Machine-learning estimates, not calculations

Crystal; Theory; Work per unit area to separate the interface into two free surfaces [J m-2]
LaSF(101) with a SrP(101̄0) overlayer; surrogate r2SCAN+rVV10; 1.39
Pm-3m YAg(100) on I4/mmm Hf3Te2(001); surrogate r2SCAN+rVV10; 1.67